Estimates for ideal, clean interfaces

OsSb2(010) [Pnnm] covered by SnSe2(0001) [P-3m1]
functional: surrogate r2SCAN+rVV10
work of interfacial separation: 0.3 J/m²

Hf3AlN(001) [Cmcm] covered by NbPd3(101) [I4/mmm]
functional: surrogate r2SCAN+rVV10
work of interfacial separation: 4 J/m²

OsAl2(001) [I4/mmm] covered by LaVO4(001) [P21/c]
functional: surrogate r2SCAN+rVV10
work of interfacial separation: 2.3 J/m²

P4/nmm TaMoN(001) on I4/mmm Rb2HgO2(001)
functional: surrogate r2SCAN+rVV10
remark: this method failed a lab check: work of separation
work of interfacial separation: 0.3 J/m²

Nb2O5(100)/Pt(001) interface
functional: surrogate r2SCAN+rVV10
remark: this method failed a lab check: a work of adhesion's change between two substrates
work of separation (WoS): 1.2 J/m²

CuS(0001) [P63/mmc] covered by NiSi(011) [Pnma]
functional: surrogate r2SCAN+rVV10
work of interfacial separation: 1.8 J/m²

SmSF(001) [P4/nmm] covered by Ir3Si4(100) [Pnma]
functional: surrogate r2SCAN+rVV10
remark: this method failed a lab check: work of separation
work of interfacial separation: 1.3 J/m²

Zr3Te(100) [I-4] covered by YbIn(100) [Pm-3m]
functional: surrogate r2SCAN+rVV10
work of interfacial separation: 2.3 J/m²

NiAl(110) [Pm-3m] covered by Zr5Al3C(0001) [P63/mcm]
functional: surrogate r2SCAN+rVV10
work of interfacial separation: 3.2 J/m²

Fm-3m Ag(110) on Fm-3m NdS(100)
functional: surrogate r2SCAN+rVV10
work of interfacial separation: 1.3 J/m²

Hf(10-10) [P63/mmc] covered by V(100) [Im-3m]
functional: surrogate r2SCAN+rVV10
work of interfacial separation: 4 J/m²

ZrW2(110) [Fd-3m] covered by LaMg2(110) [Fd-3m]
functional: surrogate r2SCAN+rVV10
work of interfacial separation: 3.2 J/m²

Fd-3m LaRu2(100) on P63/mmc Mg(0001)
functional: surrogate r2SCAN+rVV10
work of interfacial separation: 2.4 J/m²

KF(100) [Fm-3m] covered by TbHg(111) [Pm-3m]
functional: surrogate r2SCAN+rVV10
remark: this method failed a lab check: work of separation
work of interfacial separation: 0.6 J/m²

Ag(100) [Fm-3m] covered by TaB2(10-11) [P6/mmm]
functional: surrogate r2SCAN+rVV10
work of interfacial separation: 2.2 J/m²

Pm-3m TiTc(100) on Fm-3m TaC(100)
functional: surrogate r2SCAN+rVV10
work of interfacial separation: 5.8 J/m²